Output of a DFT surrogate for real and hypothetical materials (not first-principles results).

[ML-r²SCAN+rVV10 with HSE06 band edges] Pb(001) on MgO(001) (rock salt structure): φBn = 3.88 eV
[ML-r2SCAN] Ti2Fe17Sn2Pt7 intermetallic (space group P1, No. 1), neutral missing Fe atom, Fe-rich: E_f = 0.83 eV
[ML-r2SCAN] amorphous 61.9Ta2O5·15La2O3·23HfO2 (remark: a learned potential made the glass): static dielectric constant = 19.5
[ML-r²SCAN+rVV10] Hg3GePo2F6 (space group C2/m, No. 12): formation energy per atom = -1.66 eV per atom